Estimates from a network trained on simulations for possibly hypothetical materials.

compound; symmetry; method; remark; result
tetragonal BaFeCoP2 (barium iron cobalt phosphide); I-4m2; ML-r2SCAN+rVV10; -; bulk modulus B 80 GPa
hexagonal BaAgSb (0001)/cubic CdF2 (110) interface; -; ML-r2SCAN+rVV10; this method failed a lab check; interfacial work of separation 1.3 J/m^2